formula; symmetry; method; fraction of daylight transmitted by a 10-nm-thick film [%]
BaAuAs2; Cmcm; ML-DFT-r2SCAN; 45
intermetallic Rh5In4Ag; C2/c, No. 15; ML-DFT-r2SCAN; 28
La6Ge2BiSe3; R3m, No. 160; ML-DFT-r2SCAN; 48
BaRhIn; P21/c; ML-DFT-r2SCAN; 32
Th3ScZn4Co8; I4/mmm; ML-DFT-r2SCAN; 18
ordered YPt2Sn0.5Si1.5; P-4m2, No. 115; ML-DFT-r2SCAN; 35
intermetallic Ca3Pd3Cu; Cmcm, No. 63; ML-DFT-r2SCAN; 41
palladium gold telluride (Pd8AuTe2); C2/m, No. 12; ML-DFT-r2SCAN; 25
Ca3MgNbAu4; I4/mmm; ML-DFT-r2SCAN; 33
intermetallic YNiAl; Pnma, No. 62; ML-DFT-r2SCAN; 23
neodymium zinc germanide (Nd2Zn3Ge6); Cmcm, No. 63; ML-DFT-r2SCAN; 15
RhGe2Au2; I4/mmm, No. 139; ML-DFT-r2SCAN; 21